Estimates, from a fitted model

For each compound: ML-estimated shear sound velocity [m/s]; ML-estimated room-temperature thermal conductivity [W/mK]; ML-estimated enthalpy of formation from the elements [eV/atom]
MnO$_8$SrV$_2$ is 3019 2.37 -2.5
CFeMn$_2$ is 3517 9.7 -0.09
Zn$_{0.74}$Fe$_{0.072}$Pt$_{0.108}$Ca$_{0.08}$Ga$_{1.99}$S$_4$ is 2613 2.47 -1.0
CdPSbSr$_2$ is 2285 1.10 -1.0
Fe$_3$N$_2$ is 3683 13.0 -0.16
F$_2$ is 1382 2.33 -0.22
Ia-3d Gd$_3$O$_{12}$Pr$_5$ is 2835 2.56 -3.7
Sr2Mg0.1Zn0.9Sb2 is 2167 1.02 -0.9
AgBr$_3$Cs$_2$ is 1156 0.314 -1.6
In$_3$N$_{11}$Si$_6$ is 4630 14.7 -0.9
BMoNi is 4069 23.6 -0.39
LuO$_8$RbW$_2$ is 2161 2.71 -2.7
Ar$_{0.8}$Ga$_{0.2}$ is 1583 3.50 -0.34
Gd$_2$P$_2$S$_{12}$SeZn$_5$ is 2450 1.02 -1.1
AlCInTi$_3$ is 4137 23.7 -0.63
B$_{12}$Pr is 6950 72 -0.30
Y2SiSe5 is 2313 1.22 -1.5
Cr$_2$O$_{12}$Si$_3$Sr$_3$ is 4138 3.70 -3.1
C1 Dy3 Ti1 is 2523 2.64 -0.36
Bi$_2$Zn$_3$ is 1409 1.81 -0.02
Sc4Tl4TePd3Pt2 is 1852 11.5 -0.77
CuI$_2$ is 1314 1.48 -0.23
CoEuO2 is 2655 3.95 -2.3
Be$_6$Cr$_2$O$_{20}$Pb$_5$ is 2342 2.30 -1.9